Estimated by a model fitted to DFT

formula	system	functional	defect-pair binding energy for Sc_In(0) + Fe_i(+3) → Sc_In–Fe_i(+3) [eV]
bixbyite In2O3	complex of scandium on the indium site and a Fe_i interstitial	ML-HSE06	0.27